Estimated by a model fitted to DFT

formula  method  remark  W_sep [J m⁻²]
hexagonal Hf₅Al₃N(0001)/hexagonal NbAu₂(10-10)  surrogate r2SCAN+rVV10  -  4.2
D0a Cu₃Al(001)/orthorhombic AlGaN₂(100) [wurtzite (11-20)]  surrogate r2SCAN+rVV10  this method failed a lab check: work of separation  1.7
Fm-3m Rb2SnCl6(111) on R-3m RbLuS2(0001)  surrogate r2SCAN+rVV10  -  0.2
tetragonal Zr₉S₂(001)/tetragonal Ta₄N₅(001)  surrogate r2SCAN+rVV10  -  3.4
body-centered cubic Mo(100)/ε-Cu₁₅Si₄(100)  surrogate r2SCAN+rVV10  -  4.1
cubic CeO₂(111)/orthorhombic perovskite YScO₃(001)  surrogate r2SCAN+rVV10  -  1.3
loellingite FeAs₂(001)/scheelite-type CaZnF₄(101)  surrogate r2SCAN+rVV10  -  0.9
yellow TlI(010)/trigonal Sm₂O₂S(0001)  surrogate r2SCAN+rVV10  -  0.4
orthorhombic LaRh(111)/rutile-type IrO₂(101)  surrogate r2SCAN+rVV10  -  3.3
cubic HfRu(110)/B32 LiGa(111)  surrogate r2SCAN+rVV10  -  2.2
orthorhombic GeS(100)/trigonal SrGeTeO₆(11-22)  surrogate r2SCAN+rVV10  -  0.9
P42/nmc ZrO2(001) on P-3m1 MgBe2N2(0001)  surrogate r2SCAN+rVV10  -  1
cubic MgPd(100)/orthorhombic CaCl₂(100)  surrogate r2SCAN+rVV10  this method failed a lab check: work of separation  0.5
tetragonal Ba₂ZnN₂(101)/cubic AlAs(111)B  surrogate r2SCAN+rVV10  -  1.9
orthorhombic Ir₃Si₄(100)/orthorhombic perovskite SrNbO₃(010)  surrogate r2SCAN+rVV10  -  2.2
P4/mmm BaNb7O9(001) on Cmcm YGe(001)  surrogate r2SCAN+rVV10  -  1.5
R-3 MnTiO3(01-12) on Cmc21 Zn2PN3(100)  surrogate r2SCAN+rVV10  -  2.2
V(110)/Ni₂B(101) (CuAl2 structure) stack  surrogate r2SCAN+rVV10  this method has passed no lab check, and failed one on pairs that react  5.3
hexagonal SrCuAs(10-10)/cubic SrTiO₃(100)  surrogate r2SCAN+rVV10  -  0.8
orthorhombic ScSi(111)/cubic antiperovskite Sr₃BiN(100)  surrogate r2SCAN+rVV10  this method failed a lab check: work of separation  1.3
P63/mmc Ta2AlC(0001) on I4/mmm Sr2ZnN2(110)  surrogate r2SCAN+rVV10  this method failed a lab check: work of separation  3.7
antifluorite Rh₂P(100)/stannite-type Cu₂CdSnTe₄(001)  surrogate r2SCAN+rVV10  this method failed a lab check: work of separation  2.5
tetragonal BaSe₃(100)/cubic SrF₂(111)  surrogate r2SCAN+rVV10  -  0.4
Pnma SrHfO3(001) on Pm-3m CsPbBr3(110)  surrogate r2SCAN+rVV10  -  1
tetragonal WSi₂(001)/cubic InSb(110)  surrogate r2SCAN+rVV10  this method failed a lab check: work of separation  1.3
rhombohedral Bi₂GeTe₄(0001)/cubic GeTe(111)  surrogate r2SCAN+rVV10  -  0.4
Hf(0001) on KBr(110) (rock salt structure)  surrogate r2SCAN+rVV10  this method failed a lab check: a work of adhesion's change between two substrates  0.7
Rh(111)/Ta₂C(01−12) (anti-CdI2 structure) stack  surrogate r2SCAN+rVV10  this method has passed no lab check, and failed one on pairs that react  4.8
pyrochlore-type La₂Zr₂O₇(110)/half-Heusler HoNiSb(110)  surrogate r2SCAN+rVV10  -  0.9
Nb(110)/CaO(001) (rock salt structure) stack  surrogate r2SCAN+rVV10  this method failed a lab check: a work of adhesion's change between two substrates  1.1
β-Co(110)/tetragonal BaWO₄(101)  surrogate r2SCAN+rVV10  this method failed a lab check: work of separation  0.7
C15 PrPt₂(110)/rhombohedral Ni₃S₂(10-11)  surrogate r2SCAN+rVV10  -  2.1